ML estimates (not first-principles results)

With ML-r2SCAN with HSE06's shift, we obtain for amorphous silicon tantalum boron oxide (Si₀.₄₆Ta₀.₂₈B₀.₂₆O₂.₀₁) (remark: a learned potential made the glass; this method failed a lab check) an estimated Tauc bandgap Eg of 5.30 eV. With ML-r2SCAN, we obtain for amorphous SiO₂/HfO₂ with a mixed-oxide dipole layer (75% Hf, 25% Y) (remark: a learned potential made the glass; this method failed a lab check; the HfO2 is largely crystalline) a Vt shift of -0.205 V. With ML-r2SCAN, we obtain for FeNi₁₂Ge₃ (I4/m, No. 87) a free-carrier plasma frequency of 3.20 eV. Calculations on the ZrO₂–largely disordered LuNi interface, with 4.5 interfacial O atoms per nm² with ML-r2SCAN (remark: a learned potential made the glass; this method failed a lab check) yield an EWF of 3.48 eV. With ML-r2SCAN+rVV10, we obtain for a (110)-oriented surface of K₂In₂S₃ (C2/c, No. 15) an ionization potential of 4.13 eV. With ML-r2SCAN+rVV10, we obtain for bilayer ZrSe₅ (remark: this method failed a lab check) a work of adhesion (Wad) of 0.275 J/m^2. With ML-HSE06, we obtain for Ag16Sn4GeTe18 (R3) an estimated band gap of 0.65 eV. Calculations on a (011̄5)-oriented surface of SrAl₂O₄ (R3̄m, No. 166) (from the bulk band edges) with ML-HSE06 yield an ionization potential of 6.69 eV. With ML-r2SCAN+rVV10, we obtain for PdCoO₂ (0001)/Ta₃As₅ (001) [Cmcm] (remark: this method failed a lab check) an ideal work of separation (W_sep) of 4.00 J/m^2. Calculations on amorphous Sn22Te44Ga34 with ML-r2SCAN with HSE06's shift (remark: a learned potential made the glass; this method failed a lab check) yield an estimated Tauc bandgap Eg of 0.65 eV. With ML-r2SCAN, we obtain for a (201̄)-oriented surface of TaYSi₄ (P2₁/m, No. 11) a surface energy γ of 1.43 J/m^2. With ML-HSE06 + SOC, we obtain for the In₀.₃₇₅Al₀.₅Ga₀.₁₂₅P/AlP interface on InP(001) (remark: this method failed a lab check) a hole barrier from In₀.₃₇₅Al₀.₅Ga₀.₁₂₅P into AlP of 0.11 eV.